Surrogate-model predictions for materials that may not exist (not simulated directly):

## CuHoS₃Sr (Cmcm)
ML-r²SCAN results
effective mass of holes in the c direction: 1.3 m_e